Estimated by a model fitted to DFT

| formula | functional | remark | work of separation [J m-2] |
|---|---|---|---|
| P6/mmm TiB2 (10-12) covered by I4/mmm TiH2 (101) | ML-r2SCAN+rVV10 | - | 3.36 |
| Pm-3m Fe4N (100) covered by Pnnm Zr2Se (100) | ML-r2SCAN+rVV10 | - | 3.19 |
| Pnma TiSi (001) covered by Pm-3m ThTe (110) | ML-r2SCAN+rVV10 | - | 1.89 |
| Fm-3m LaMg3(110) on I41md TaAs(001) | ML-r2SCAN+rVV10 | - | 2.99 |
| Pm-3m YbIn(110) on P-3m1 Co2AlSi2(0001) | ML-r2SCAN+rVV10 | - | 2.39 |
| P3121 AlAsO4 (0001) covered by Fm-3m K2S (111) | ML-r2SCAN+rVV10 | - | 1.05 |
| I4/mmm La2O2Te (102) covered by Cmcm YGe (010) | ML-r2SCAN+rVV10 | this method failed a lab check: work of separation | 1.14 |
| interface between Be (0001) and V-terminated VB2 (0001) (aluminium diboride structure) | ML-r2SCAN+rVV10 | this method has passed no lab check, and failed one on pairs that react | 4.8 |
| Fm-3m BaSe (100) covered by P63mc ZnO (10-10) | ML-r2SCAN+rVV10 | - | 0.9 |
| R-3c Zr3O (10-11) covered by Fm-3m Yb (100) | ML-r2SCAN+rVV10 | - | 1.79 |
| Ag(001) on MoN(0001) (δ-MoN structure) | ML-r2SCAN+rVV10 | this method has passed no lab check, and failed one on pairs that react | 1.87 |
| I41/amd YSi2 (001) covered by Cmcm YGe (111) | ML-r2SCAN+rVV10 | - | 1.9 |